Machine-learning estimates for real and hypothetical materials (not calculations)

Na8Si7O18 (space group R-3m) | ML-hybrid DFT (HSE06) | predicted E_g 6.0 eV
CaTiO3–SrZrO3 heterointerface (substrate: K0.5Ag0.5TaO3(001)) | an ML model of a dielectric-dependent hybrid + spin-orbit coupling (remark: this method failed a lab check) | valence-band offset (first layer minus the second layer) 0.6 eV
(22-1)-oriented Sr2Zn2GeSe5 surface (space group Cc) | ML-r²SCAN+rVV10 | IP 4.9 eV
UO (space group R-3m) | ML-DFT (r2SCAN) | E_form -2.6 eV/atom
P6IrRhS12 (space group P21/m) | ML-hybrid DFT (HSE06) | predicted E_g 2.0 eV
Mg2Sc3VS8 (space group R-3m) | ML-r²SCAN+rVV10 (remark: without LO-TO splitting) | maximum zone-center phonon frequency (no LO-TO splitting) 385 1/cm
MnTe (space group P63/mmc), neutral Mn vacancy, Mn-rich | ML-r²SCAN+rVV10 | energy of formation 0.8 eV
V2Ga5/AlGaAs2(001) | ML-DFT (r2SCAN) | energy per unit interface area 1.1 J/m2
amorphous Sc39C14N4H43 (at.%, 1.908 g/cc) | ML-r²SCAN+rVV10 (remark: a learned potential made the glass) | formation energy -0.8 eV/atom
cubic RuAl(110)/fcc Cu(100) | ML-r²SCAN+rVV10 (remark: this method failed a lab check) | work of separation 3.7 J/m2
amorphous Si54Mo27Sr19 oxide | ML-r²SCAN+rVV10 (remark: a learned potential made the glass) | ρ 3.6 g/cm3
Cs16MgSn7I8Br24 (space group Cm) | ML-HSEsol | predicted E_g 2.3 eV
(110)-oriented Sc3Mg2Pt2 surface (space group I4/mmm) | ML-RPBE | DFT-RPBE adsorption energy E_ads of H -0.7 eV
SrCaRh2In4 (space group Amm2), Ca–Rh exchange defect, charge: 0 | ML-DFT (r2SCAN) | antisite pair formation energy (nearby sites) 1.9 eV
(10-2)-oriented PdPt7Si2 surface (space group P-1) | ML-DFT (r2SCAN) | electron work function 5.3 eV
Sr4AlSiGe2As5 (space group I-42m) | ML-DFT (r2SCAN) | electronic part of the relative permittivity at the r²SCAN level 10